ML-r²SCAN+rVV10 predicts that CsGeBr3 (Pm-3m) has a predicted band gap of 0.51 eV.